Ca26Mg(S2)27 (space group I4/mmm); ML-HSE06; estimated electronic band gap: 2.64 eV
CrTaS3 (space group Pnma); ML-HSE06; estimated electronic band gap: 0.03 eV
MgMo3O4 (space group P-1); ML-GW (G0W0 from r²SCAN); estimated electronic band gap: 1.48 eV
BaAl2Si2O8 (space group C2/c); ML-HSE06; estimated electronic band gap: 6.60 eV